Estimated by a model fitted to DFT

ML-predicted DFT (r2SCAN) run on GaSb in F-43m, Hf migration by the interstitial mechanism, zinc-blende, charge +4 finished: migration barrier = 1.77 eV
ML-predicted hybrid DFT (HSE06) run on bulk 2H-WSe2 in P6_3/mmc, no. 194, interstitial Be (Be_i) diffusion, neutral finished: migration barrier = 1.07 eV
ML-estimated hybrid DFT (HSE06) run on magnesium oxide MgO, interstitial Cl (Cl_i) diffusion, +3 charge state finished: migration barrier = 1.91 eV
ML-estimated DFT (r2SCAN) run on indium phosphide InP, K–vacancy pair moving on the In sublattice, -5 charge state finished: migration barrier = 2.08 eV
ML-estimated DFT (r2SCAN) run on bulk 2H-WS2 in P6_3/mmc, no. 194, interstitial vanadium diffusion, +1 charge state finished: migration barrier = 1.13 eV
ML-DFT (r2SCAN) run on gallium arsenide GaAs, interstitial Sn (Sn_i) diffusion, +4 charge state finished: migration barrier = 1.86 eV
ML-hybrid DFT (HSE06) run on tetragonal SnO in P4/nmm, no. 129, I–vacancy pair moving on the O sublattice, +1 charge state finished: migration barrier = 2.14 eV
ML-estimated DFT (r2SCAN) run on zinc telluride ZnTe, interstitial Co (Co_i) diffusion, neutral finished: migration barrier = 0.28 eV
ML-DFT (r2SCAN) run on rutile TiO2 in P4_2/mnm, no. 136, interstitial P (P_i) diffusion, +1 charge state finished: migration barrier = 1.09 eV
surrogate DFT (r2SCAN) run on tetragonal ZrO2 in P4_2/nmc, no. 137, Hf–vacancy pair moving on the Zr sublattice, -4 charge state finished: migration barrier = 3.27 eV
surrogate DFT (r2SCAN) run on α-quartz SiO2 in P3_221, no. 154, As–vacancy pair moving on the O sublattice, +1 charge state finished: migration barrier = 3.93 eV
ML-hybrid DFT (HSE06) run on bixbyite In2O3 in Ia-3, no. 206, interstitial Ga (Ga_i) diffusion, +1 charge state finished: migration barrier = 1.07 eV
ML-DFT (r2SCAN) run on CaF2 in Fm-3m, Te migration by the interstitial mechanism, fluorite-type, charge 0 finished: migration barrier = 0.84 eV
ML-predicted hybrid DFT (HSE06) run on rutile SnO2 in P4_2/mnm, no. 136, Br–vacancy pair moving on the O sublattice, +1 charge state finished: migration barrier = 3.16 eV
ML-hybrid DFT (HSE06) run on cuprite Cu2O in Pn-3m, no. 224, interstitial As (As_i) diffusion, -1 charge state finished: migration barrier = 0.68 eV
ML-DFT (r2SCAN) run on Si2N2O in Cmc21, I migration by the interstitial mechanism, orthorhombic, charge +3 finished: migration barrier = 1.06 eV
surrogate DFT (r2SCAN) run on titanium nitride TiN, K–vacancy pair moving on the Ti sublattice finished: migration barrier = 3.99 eV
surrogate hybrid DFT (HSE06) run on β-Ga2O3 in C2/m, no. 12, interstitial vanadium diffusion, +5 charge state finished: migration barrier = 1.17 eV
ML-DFT (r2SCAN) run on Au, Na–vacancy pair moving on the Au sublattice finished: migration barrier = 0.93 eV
surrogate DFT (r2SCAN) run on zinc selenide ZnSe, interstitial Ge (Ge_i) diffusion, -2 charge state finished: migration barrier = 0.89 eV
estimated DFT (r2SCAN) run on fluorite-type NiSi2 in Fm-3m, no. 225, Cu–vacancy pair moving on the Si sublattice finished: migration barrier = 1.69 eV
ML-predicted DFT (r2SCAN) run on 3C-SiC in F-43m, no. 216, interstitial Co (Co_i) diffusion, +1 charge state finished: migration barrier = 2.77 eV
ML-predicted DFT (r2SCAN) run on ordered zincblende In0.5Ga0.5As in P-4m2, no. 115, interstitial Mn (Mn_i) diffusion, +3 charge state finished: migration barrier = 0.84 eV
ML-estimated DFT (r2SCAN) run on GaP in F-43m, Mo migration by the interstitial mechanism, zinc-blende, charge +2 finished: migration barrier = 1.15 eV